The following values are all machine-learning estimates of the named functional's results, rather than calculations or measurements. Some random noise has been added.

Question: For Te on a host lattice site paired with Be occupying one Ge site at nearest-neighbour distance in Ge, what is the pair stabilization energy (energy saved by combining two neutral defects into a neutral complex) in surrogate HSE06? Answer: 1.76 eV.
What does surrogate HSE06 give for the pair binding energy of Ru substituting for Ge and an extra Cr atom between lattice sites side by side in germanium (remark: all defects neutral)? 1.7 eV.
The defect-pair binding energy (all species neutral, positive for attraction) for Cd occupying one Si site and N at a site normally held by Ge side by side in SiGe, ordered as zinc blende (the real alloy is random), according to surrogate HSE06, is 2.0 eV.
For reference, the surrogate r2SCAN interface segregation energy for one Zn atom in an interstitial position at the interface of ZrIr3 on SiGe(001) (remark: an idealized interface) is about -2.4 eV.
In surrogate HSE06, the defect-defect binding energy associated with a complex of an interstitial S atom and the Te_Ge substitutional defect at nearest-neighbour separation in germanium (remark: all defects neutral) is 0.6 eV.
Within surrogate HSE06, the overall cluster binding energy (all species neutral, positive when more stable than the fully separated parts) for a dopant-vacancy complex of composition Sb2N2V in germanium comes to 6.5 eV.
The best-site segregation energy (interface minus semiconductor interior) obtained with surrogate r2SCAN for the Y/Si(111) interface with a single Ta interstitial (remark: an idealized interface) is -1.36 eV.
The short answer is that the surrogate r2SCAN+rVV10 relaxed work of separation (impurity left on the energetically preferred surface) for an interface holding F at a dose of 7.0e14 cm^-2 between Pd(111) and HfO2(210) (polar orthorhombic hafnia structure) (remark: this method failed a lab check: a work of adhesion's change between two substrates) is 1.7 J/m2.
Estimated pair binding energy for a single Zn interstitial immediately neighbouring an extra Ag atom between lattice sites in rutile GeO2 (remark: all defects neutral) (surrogate HSE06): about 0.5 eV.
For reference, the surrogate r2SCAN bulk-to-interface segregation energy for an extra Ag atom between lattice sites at an interface site in the CoSi2/Ge(110) stack (remark: an idealized interface) is -1.4 eV.
The short answer is that the surrogate HSE06 pair binding energy (energy of the isolated neutral defects minus that of the neutral pair) for GaN (P63mc) with La occupying one Ga site sitting right next to Se substituting for N is 0.2 eV.
The surrogate r2SCAN value of the segregation energy (energy change on moving the dopant from inside the semiconductor to its most stable interface site) for interstitial vanadium at the interface of ZrSi (FeB type) on Si(110) (remark: an idealized interface) is -2.72 eV.
The entry for the Pb(001)/YF3(001) (β-YF3 structure) interface with Mn at 1.80 monolayer coverage (remark: not checked against measurements) records the surrogate r2SCAN relaxed work of adhesion as 0.6 J/m².
For reference, the surrogate HSE06 defect binding energy (pair and separate parts all uncharged, positive means bound) for the first-neighbour pair formed by the Si-on-O substitution and W occupying one Ge site in rutile GeO2 is -0.9 eV.
